Surrogate-model predictions

hexagonal Ti2AlC(0001) on top of 6H SiC(10-10) | estimated r2SCAN+rVV10 (remark: this method failed a lab check: work of separation) | work per unit area to separate the interface into two free surfaces 4.8 J m⁻²
tetragonal CoSn2(110) on top of orthorhombic Cs2P3(111) | estimated r2SCAN+rVV10 (remark: this method failed a lab check: work of separation) | work per unit area to separate the interface into two free surfaces 0.46 J m⁻²